According to ML-r2SCAN, an amorphous SiO2/HfO2 stack with an oxide layer whose cations are 50% germanium and 50% niobium (remark: a learned potential made the glass; this method failed a lab check; the HfO2 is largely crystalline) has a gate threshold voltage shift of -0.15 V.